glassy Ta6Te94 by ML-r2SCAN with HSE06's shift (remark: a learned potential made the glass; this method failed a lab check) → predicted optical band gap Eg from the Tauc plot 0.55 eV